Estimates for ideal, clean interfaces

rhombohedral KErTe2(0001) on an InSe(0001) [P-6m2] substrate by ML-r2SCAN+rVV10 → ideal work of separation (W_sep) 0.19 J/m^2
rhombohedral HgIn(11-20) on an orthorhombic CrB(010) substrate by ML-r2SCAN+rVV10 → ideal work of separation (W_sep) 2.64 J/m^2
Cd(0001) on V2O5(001) (shcherbinaite structure) by ML-r2SCAN+rVV10 (remark: this method failed a lab check: a work of adhesion's change between two substrates) → separation work 0.63 J/m^2
tetragonal Sn(101) on a cubic TbHg(111) substrate by ML-r2SCAN+rVV10 → ideal work of separation (W_sep) 2.15 J/m^2